| Formula | Space group | System | Theory | Remark | Result |
|---|---|---|---|---|---|
| monoclinic zinc diarsenide | - | point defect C_As, in the growth that favours it most | ML-r²SCAN with HSE06 band edges | further charges may be stable | formation energy with Fermi level in mid gap 2.24 eV |
| zinc-blende magnesium telluride | - | point defect N_Te | ML-DD-RSH-CAM | further charges may be stable | transition level above valence band (0/-1) 0.60 eV |
| Li2Mg3SnP4 | P-42m | Sn on Mg's site | ML-HSE06 | further charges may be stable | transition level above valence band (+1/0) 1.51 eV |
| Ni8GaGe2 | Immm | - | ML-r2SCAN | - | estimated band gap 0.00 eV |